Machine-learning estimates (not first-principles results).

According to ML-HSE06 with spin–orbit coupling, the Mg0.125Cd0.875O–AlN heterointerface on GaN(0001) (remark: this method failed a lab check) has a band offset VBM(Mg0.125Cd0.875O) − VBM(AlN) of 0.8 eV.
According to ML-HSE06 with spin–orbit coupling, the AlN–GaAs0.3125P0.6875 heterointerface on GaAs(001) (remark: this method failed a lab check) has a band offset VBM(AlN) − VBM(GaAs0.3125P0.6875) of -1.4 eV.
According to ML-HSE06 with spin–orbit coupling, the MgS–Hg0.125Zn0.875S heterointerface on InP(110) (remark: this method failed a lab check) has a band offset VBM(MgS) − VBM(Hg0.125Zn0.875S) of -1.2 eV.
At the ML-HSE06 with spin–orbit coupling level, the In0.4375Al0.5Ga0.0625Sb–AlSb heterointerface on GaSb(001) (remark: this method failed a lab check) shows a band offset VBM(In0.4375Al0.5Ga0.0625Sb) − VBM(AlSb) of 0.4 eV.
According to ML-HSE06 with spin–orbit coupling, the Al0.375Ga0.625As0.0625Sb0.9375–GaP heterointerface on InAs(110) (remark: this method failed a lab check) has a band offset VBM(Al0.375Ga0.625As0.0625Sb0.9375) − VBM(GaP) of 0.4 eV.
According to ML-HSE06 with spin–orbit coupling, the Si0.96875Ge0.03125–Ge heterointerface on Si0.625Ge0.375(110) (remark: this method failed a lab check) has a band offset VBM(Si0.96875Ge0.03125) − VBM(Ge) of -0.9 eV.
At the ML-HSE06 with spin–orbit coupling level, the Si0.21875Ge0.78125–In0.1875Al0.8125As0.625Sb0.375 heterointerface on In0.25Al0.75As(001) (remark: this method failed a lab check) shows a band offset VBM(Si0.21875Ge0.78125) − VBM(In0.1875Al0.8125As0.625Sb0.375) of 0.4 eV.
According to ML-HSE06 with spin–orbit coupling, GaSb/In0.1875Al0.8125As0.25Sb0.75 on InAs(001) (remark: this method failed a lab check) has a band offset VBM(GaSb) − VBM(In0.1875Al0.8125As0.25Sb0.75) of 0.5 eV.
At the ML-HSE06 with spin–orbit coupling level, the Zn0.5625Cd0.4375Se–Zn0.125Cd0.5Mg0.375S0.9375Se0.0625 heterointerface on AlP(110) (remark: this method failed a lab check) shows a band offset VBM(Zn0.5625Cd0.4375Se) − VBM(Zn0.125Cd0.5Mg0.375S0.9375Se0.0625) of 1.0 eV.
At the ML-HSE06 with spin–orbit coupling level, the In0.1875Al0.375Ga0.4375As–In0.5Al0.5As heterointerface on Zn0.5625Cd0.4375S(001) (remark: this method failed a lab check) shows a band offset VBM(In0.1875Al0.375Ga0.4375As) − VBM(In0.5Al0.5As) of 0.0 eV.
At the ML-HSE06 with spin–orbit coupling level, the In0.375Ga0.625As0.4375Sb0.5625–Al0.6875Ga0.3125Sb heterointerface on InAs(110) (remark: this method failed a lab check) shows a band offset VBM(In0.375Ga0.625As0.4375Sb0.5625) − VBM(Al0.6875Ga0.3125Sb) of 0.1 eV.
According to ML-HSE06 with spin–orbit coupling, the In0.5625Al0.4375As–Al0.9375Ga0.0625Sb heterointerface on AlAs(001) (remark: this method failed a lab check) has a band offset VBM(In0.5625Al0.4375As) − VBM(Al0.9375Ga0.0625Sb) of -0.8 eV.